Within ML-r2SCAN, tetragonal Ba₂Pt₄Zn₃In (P4̄m2) is found to have an interband imaginary permittivity ε″ at 1.5 eV of 23. tetragonal CaIr₅Ga₄ (P4/mmm) was studied in ML-r2SCAN, where its interband imaginary permittivity ε″ at 1.5 eV equals 18. Hf5Cu4Tl (P4/mmm) was studied in ML-r2SCAN, where its interband imaginary permittivity ε″ at 1.5 eV equals 22. Within ML-r2SCAN, rhombohedral NaBe₅N₄ (R3m) is found to have an interband imaginary permittivity ε″ at 1.5 eV of 1.4.